All results below come from a machine-learned surrogate that estimates what the named method would give; none is a calculation or measurement. Some random noise has been added.

The table lists the ML-predicted DFT-r2SCAN film-substrate work of separation (including relaxation, with the impurity remaining on the surface where it is more stable) for V (110) deposited over Si at 2/3 monolayer coverage on TiO2 (100) (rutile type) (remark: not checked against measurements) as 0.8 J/m².
Entry for Ca on Si's site next to Se on O's site in Si2N2O (Cmc21): ML-predicted DFT-HSE06 binding energy (positive if they attract) (between neutral defects) = 2.2 eV.
For interstitial Au next to interstitial O in CuAu-I ordered InGaAs2 (P-4m2, an ordered alloy), ML-predicted DFT-HSE06 gives the binding energy (positive if they attract) (between neutral defects) as about 0.5 eV.
Within the ML-predicted DFT-HSE06 approximation, the binding energy (positive if they attract) (between neutral defects) for Mn at the Ge position complexed with an interstitial Cu atom in α-quartz GeO2 takes the value 3.9 eV.
The ML-predicted DFT-HSE06 data give the association energy (neutral pair from neutral constituents, positive = bound) for a Te–S defect pair (Te_Si–S_Si) in Si (elemental silicon) as about 1.77 eV.
Question: For the H$_{i}$–Cl$_{i}$ complex in anatase (TiO$_{2}$), what is the binding energy E$_{b}$ (neutral defects, > 0 is attractive) in ML-predicted DFT-HSE06? Answer: about 3.5 eV.
The relaxed work of separation (cost per unit area of detaching the film, with the impurity on the more favourable face) for a layer of Os (0001) on a substrate of delafossite-structured PdCoO2 (01-12) with 5.8 atoms/nm² of H sandwiched between them (remark: not checked against measurements), according to ML-predicted DFT-r2SCAN, is 1.3 J/m².
With the ML-predicted DFT-r2SCAN functional, the film-substrate work of separation (including relaxation, with the impurity remaining on the surface where it is more stable) for Sr (001) on Ti-terminated Mn5Si3-structured Ti5Si3 (0001) with N impurities at 5.6e14 cm⁻² between them (remark: not checked against measurements) works out to about 1.4 J/m².
The ML-predicted DFT-HSE06 number for the association energy (neutral defects, positive means attraction) of lithium replacing titanium neighboring sulfur replacing oxygen in rutile TiO2 (#136) is 1.4 eV.
With the ML-predicted DFT-r2SCAN functional, the interfacial segregation energy (energy at the preferred interface site, taking the semiconductor interior as zero) for As on a host lattice site at the interface of Ir2Si on Ge (111) (remark: an idealized interface) works out to -1.09 eV.
What does ML-predicted DFT-r2SCAN give for the relaxed separation energy per unit area of CuZn (110) on FeSi-structured CoSi (110) with F at a coverage of 1/4 ML where the two meet (remark: not checked against measurements)? about 1.5 J/m².
For a system consisting of an interface holding Cl at a coverage of 0.43 ML between Bi (0001) and Ti-terminated 211 MAX-structured Ti2AlN (0001) (remark: this method has passed no lab check, and failed one on pairs that react), the ML-predicted r2SCAN+rVV10 separation energy per unit area (after relaxation, impurity kept on the side that minimizes the energy) is about 1.5 J/m².
Evaluating the E_b (energy released on pairing) for neutral defects for Ti_i–Si_Te in ZnTe with ML-predicted DFT-HSE06 gives 3.71 eV.
In the ML-predicted DFT-r2SCAN description of Al (111) on MgB-terminated aluminium diboride-structured MgB2 (10-14) with Cl at 0.44 monolayer coverage where the two meet (remark: not checked against measurements), the relaxed separation energy per unit area is 0.04 J/m².
